Estimates from a network trained on simulations:

When monoclinic B12H18Br2 in P21/c, no. 14 is calculated with ML-r²SCAN+rVV10 shifted to the HSE06 gap, the direct absorption at 589 nm is 0.0 per μm.

When orthorhombic Mg2Ga4Te2RuS2O12 in Fmmm, no. 69 is calculated with ML-r²SCAN shifted to the HSE06 gap, the direct absorption at 589 nm is 0.0 per μm.

We ran ML-r²SCAN shifted to the HSE06 gap on orthorhombic InAuSiS3 in P212121, no. 19 and found that its direct absorption at 589 nm is 0.1 per μm.

When orthorhombic TaTiTbN4 in Pbca, no. 61 is calculated with ML-r²SCAN+rVV10 shifted to the HSE06 gap, the direct absorption at 589 nm is 5.9 per μm.

When orthorhombic Hg3BeZrHf3F24 in Pna21, no. 33 is calculated with ML-r²SCAN+U shifted to the HSE06 gap, the direct absorption at 589 nm is 0.0 per μm.

We ran ML-r²SCAN shifted to the HSE06 gap on Rb2NaCd4P2H5 in P21/c and found that its direct absorption at 589 nm is 0.7 per μm.

We ran ML-r²SCAN shifted to the HSE06 gap on orthorhombic Na2MgPO4F in Pbcn, no. 60 and found that its direct absorption at 589 nm is 0.0 per μm.

We ran ML-r²SCAN+rVV10 shifted to the HSE06 gap on monoclinic SnLaTlSe3 in P21/m, no. 11 and found that its direct absorption at 589 nm is 5.8 per μm.

When monoclinic IrCuAl4Nb2O14 in P21/m, no. 11 is calculated with ML-r²SCAN shifted to the HSE06 gap, the direct absorption at 589 nm is 1.1 per μm.

When Rb3Na2AuSb2 in R-3m is calculated with ML-r²SCAN+rVV10 shifted to the HSE06 gap, the direct absorption at 589 nm is 5.4 per μm.

We ran ML-r²SCAN+rVV10 shifted to the HSE06 gap on monoclinic S9H7N7 in Pc, no. 7 and found that its direct absorption at 589 nm is 0.0 per μm.

We ran ML-r²SCAN+rVV10 shifted to the HSE06 gap on rhombohedral Ga9Na4SbTe17 in R-3m, no. 166 and found that its direct absorption at 589 nm is 5.3 per μm.

We ran ML-r²SCAN shifted to the HSE06 gap on cryolite-type GaNa3F6 and found that its direct absorption at 589 nm is 0.0 per μm.

We ran ML-r²SCAN shifted to the HSE06 gap on orthorhombic AlAgOS in Cmmm, no. 65 and found that its direct absorption at 589 nm is 0.1 per μm.

When cubic Cr2BaAsO10 in Pa-3, no. 205 is calculated with ML-r²SCAN shifted to the HSE06 gap, the direct absorption at 589 nm is 0.0 per μm.

We ran ML-r²SCAN+rVV10 shifted to the HSE06 gap on AcI3 in P63/mmc and found that its direct absorption at 589 nm is 0.0 per μm.